Compound; Functional; Remark; Modulus of elasticity [GPa]
non-crystalline ZrSiNH (atomic ratio Zr:Si:N:H = 31:20:19:30, mass density 1.978 g cm⁻³); ML-r²SCAN+rVV10; a learned potential made the glass; 108
non-crystalline Al–Ba–La–Si–O (12.7 at.% Al, 11.8 at.% Ba, 8.6 at.% La, 7.8 at.% Si and 59.2 at.% O); ML-r²SCAN+rVV10; a learned potential made the glass; 65